# Properties predicted by machine learning for materials that may not exist (not first-principles results)

ML-r2SCAN meta-GGA gives the Li3CuP3 (11-2) surface [C2/m, No. 12] a work function of 4.0 eV.
ML-r2SCAN meta-GGA gives Sr3CaLa2Zn4Cu4 [Cmm2, No. 35] a plasma frequency of 2.9 eV.
ML-r2SCAN, quasi-harmonic to first order predicts that GeTi4N3 [P63/mmc] has a mean linear thermal expansion at 300 K by r2SCAN of 8 10⁻⁶/K.
ML-r2SCAN meta-GGA gives BaLa2Ta6C8 [P1, No. 1] an energy of formation of -0.5 eV per atom.
ML-r2SCAN with HSE06's shift gives Hf18.3Ti7.5Sr5Al5O64.2 glass (remark: a learned potential made the glass; this method failed a lab check) a predicted Tauc gap of 4.5 eV.
ML-r2SCAN with HSE06's shift gives Ba20.6Ta10.5P6.4O62.6 glass (remark: a learned potential made the glass; this method failed a lab check) a predicted Tauc gap of 5.3 eV.
ML-DD-RSH-CAM gives the point defect Mg_Al in Al2O3 (aluminium oxide) [R-3c, No. 167] (remark: further charges may be stable) a transition level above valence band (0/-1) of 2.1 eV.
ML-r2SCAN meta-GGA predicts that the MoNb3 (111) surface [Pm-3m, No. 221] has a work function of 4.3 eV.